Estimated by a model fitted to DFT

NiAl(110) on Ti-ended Ti2GaC(0001) (211 MAX structure); surrogate r2SCAN+rVV10 (remark: this method has passed no lab check, and failed one on pairs that react); work of separation: 4.21 J/m²